Estimates for ideal, clean interfaces

surrogate r2SCAN+rVV10 run on film of NiSb (10-11) [P6_3/mmc] on Sm (0001) [P6_3/mmc] finished: ideal work of separation (W_sep) = 3 J m⁻²
surrogate r2SCAN+rVV10 run on film of TiC (100) [Fm-3m] on MgPd (100) [Pm-3m] finished: ideal work of separation (W_sep) = 3.2 J m⁻²
surrogate r2SCAN+rVV10 run on P4/mmm MnPd(110) on I-42d CuInSe2(110) (remark: this method failed a lab check: work of separation) finished: ideal work of separation (W_sep) = 1.6 J m⁻²
surrogate r2SCAN+rVV10 run on P-3m1 CaZn2P2(0001) on P-3m1 Ge2As2Te5(0001) finished: ideal work of separation (W_sep) = 0.5 J m⁻²
surrogate r2SCAN+rVV10 run on film of FeSn (10-10) [P6/mmm] on Ti2O3 (0001) [R-3c] finished: ideal work of separation (W_sep) = 1.9 J m⁻²
surrogate r2SCAN+rVV10 run on Cd (0001)/Na2O (110) stack (remark: this method failed a lab check: a work of adhesion's change between two substrates) finished: separation work = 0.8 J m⁻²
surrogate r2SCAN+rVV10 run on Ce(001) on N-ended TaN(0001) (tungsten carbide structure) (remark: this method has passed no lab check, and failed one on pairs that react) finished: separation work = 5.7 J m⁻²
surrogate r2SCAN+rVV10 run on I4/mcm Ta5Si3(101) on Cmc21 Ge2ON2(100) (remark: this method failed a lab check: work of separation) finished: ideal work of separation (W_sep) = 3.6 J m⁻²
surrogate r2SCAN+rVV10 run on Pnma PtSi(100) on Cmcm NiB(010) finished: ideal work of separation (W_sep) = 2.8 J m⁻²
surrogate r2SCAN+rVV10 run on film of WSi2 (110) [I4/mmm] on KZnF3 (110) [Pm-3m] (remark: this method failed a lab check: work of separation) finished: ideal work of separation (W_sep) = 1.1 J m⁻²
surrogate r2SCAN+rVV10 run on film of Cu2SnTe3 (101) [Imm2] on PtS2 (0001) [P-3m1] (remark: this method failed a lab check: work of separation) finished: ideal work of separation (W_sep) = 0.5 J m⁻²
surrogate r2SCAN+rVV10 run on film of Ca (111) [Fm-3m] on AgAlSe2 (110) [I-42d] (remark: this method failed a lab check: work of separation) finished: ideal work of separation (W_sep) = 1.5 J m⁻²